- Ca₂LaNb₂SbO₁₁ in P1̄, No. 2, neutral vacancy on the O sublattice, oxygen-rich environment: ML-r2SCAN meta-GGA ΔEf 3.51 eV
- Y₂MgPd₄Sn₃ in P4̄m2, No. 115: ML-r2SCAN meta-GGA G 19.1 GPa
- non-crystalline Ta₁₈.₃Ti₈.₃Pb₅.₅O₆₇.₉: ML-r²SCAN with HSE06's shift (remark: a learned potential made the glass; this method failed a lab check) predicted Tauc gap energy ET 4.16 eV
- Ti₂Ga₂N in R3̄m, No. 166: ML-r²SCAN, quasi-harmonic to first order r2SCAN-calculated average linear thermal expansivity at T = 300 K 9.8 ppm/K
- 1L-Bi₂Se₃/Ru(101̄0): ML-r²SCAN+rVV10 Wad (unrelaxed) 4.36 J/m^2
- non-crystalline Si–Sc–Mg–Ti–O–N (28.8 at.% Si, 6.6 at.% Sc, 1.9 at.% Mg, 1.6 at.% Ti, 38.5 at.% O and 22.6 at.% N): ML-r2SCAN meta-GGA (remark: a learned potential made the glass) formation energy -2.29 eV/atom
- BaTiO₃/LaScO₃ heterostructure, coherently strained to (001)-oriented KTaO₃: an ML model of a dielectric-dependent hybrid+SOC (remark: this method failed a lab check) valence band discontinuity ΔEv (positive if higher in BaTiO₃) 0.23 eV
- Sc₅ZrCo₄ in C2/m, No. 12, (131) surface: ML-r2SCAN meta-GGA vacuum work function 3.55 eV
- KLi₆UCu₃Hg₃Cl₂₄ in C2/m, No. 12: ML-r²SCAN+rVV10 effective mass of a hole (m*h) 8.6 m_e
- Ba₃CrO₆ in Cmc2₁, No. 36, vacancy on the O sublattice: ML-DD-RSH-CAM (remark: further charges may be stable) ε(1+/0) − Ev 3.08 eV
- ZnO in Fm3̄m, No. 225, Se interstitial: an ML model of the study of a defect (r²SCAN, against HSE06's band edges) (remark: further charges may be stable) mid-gap defect formation energy in the most favourable chemical-potential limit 5.06 eV
- β-AlScO₃/β-Al₀.₇₅In₀.₅Ga₀.₇₅O₃ heterostructure, coherently strained to (2̄01)-oriented β-In₀.₂₅Ga₁.₇₅O₃: an ML model of a dielectric-dependent hybrid+SOC (remark: this method failed a lab check) conduction band discontinuity ΔEc (positive if higher in β-Al₀.₇₅In₀.₅Ga₀.₇₅O₃) -1.34 eV